Task: estimate the ML-r²SCAN result for K3Y3Sb4 (100) [No. 220].
Answer: valence band maximum below the vacuum level 3.1 eV

Q: What does ML-HSE06 with spin–orbit coupling give for Al0.125Ga0.875As0.4375Sb0.5625/AlAs0.375Sb0.625 on a (001) AlAs0.875Sb0.125 substrate (remark: this method failed a lab check)?
A: The valence band offset Ev(Al0.125Ga0.875As0.4375Sb0.5625) − Ev(AlAs0.375Sb0.625) is 0.3 eV.

Task: estimate the ML-r2SCAN with HSE06's shift result for glassy Si0.6Hf0.23Lu0.17Ox (remark: a learned potential made the glass; this method failed a lab check).
Answer: estimated Tauc bandgap Eg 6.2 eV

Q: What does ML-DFT-LDA give for the (01-12) surface of MgY7B4O4 [R3m]?
A: The surface energy is 1.4 J/m².

Q: What does ML-HSE06 with spin–orbit coupling give for ZnTe/In0.375Ga0.625As0.8125Sb0.1875 on a (110) AlSb substrate (remark: this method failed a lab check)?
A: The conduction band offset Ec(In0.375Ga0.625As0.8125Sb0.1875) − Ec(ZnTe) is -1.5 eV.

Task: estimate the ML-r2SCAN+rVV10 with HSE06 band edges result for Bi(0001) on ZnO(11−20) (wurtzite structure).
Answer: φBn 0.3 eV

Task: estimate the ML-GGA-PBEsol result for SrPt3P2 [No. 12].
Answer: compression modulus 148 GPa

Task: estimate the ML-r²SCAN result for Ru2TaGa [P4/mmm].
Answer: shear modulus 122 GPa